Approximate values: calculated results with some random noise added.

In the case of an amorphous Ti0.50Si0.50 contact on Si (sample 2) with Ga in place of the Si atom at site 5 in the film (adjacent to 6 Ti and 3 Si), the E_seg relative to the bulk from approximate r²SCAN (Ansatz, on VASP's structure) is -0.3 eV.
With exchange and correlation described by approximate r²SCAN (Ansatz, unrelaxed, k points: 4), the E_seg relative to the bulk for B for Si in the film (site 2, with 4 Ti and 4 Si as neighbours) at a contact of amorphous Ti0.50Si0.50 on Si, sample 3 is about -1.03 eV.
In the case of Se for Si in the film (site 3, with 2 Ti and 3 Si as neighbours) at a contact of amorphous Ti0.50Si0.50 on Si, sample 18, the E_seg relative to the bulk from approximate r²SCAN (Ansatz, unrelaxed) is about -1.49 eV.
Going by approximate r²SCAN (VASP, relaxed), the E_seg relative to the bulk for wide sample 1 of an amorphous Ti0.50Si0.50 contact on Si with P at interstitial site 1 of the film (neighbours: 3 Ti, 6 Si) should be about 0.33 eV.
For sample 6 of the contact of amorphous Ti0.50Si0.50 on silicon with Si replaced by Ga at plane 4, site 1 (4 Si neighbours), approximate r²SCAN (VASP, relaxed) gives the E_seg relative to the bulk as -0.13 eV.
When Al substituting for Ge in the film of an amorphous Ti0.50(Si,Ge)0.50 contact on Si0.5Ge0.5 (site 1, 5 Ti and 1 Ge neighbors, sample 13) is treated with approximate HSE06+SOC, the E_seg relative to the bulk is -0.9 eV.
Based on approximate r²SCAN (VASP, relaxed), the E_seg relative to the bulk for sample 11 of the contact of amorphous Ti0.50Si0.50 on silicon with Si replaced by B at plane 3, site 1 (4 Si neighbours) is estimated at -0.76 eV.
Based on approximate r²SCAN (VASP, relaxed), the E_seg relative to the bulk for Ga for Ge in plane 4 (site 4, with 2 Ge and 2 Si as neighbours) at a contact of amorphous Ti0.50(Si,Ge)0.50 on Si0.5Ge0.5, sample 1 is estimated at -0.48 eV.
The approximate HSE06+SOC E_seg relative to the bulk for the amorphous Ni0.50Si0.50 contact to Si with P substituted for Si at film site 4 (neighbours: 6 Ni, sample 2) is about -0.31 eV.
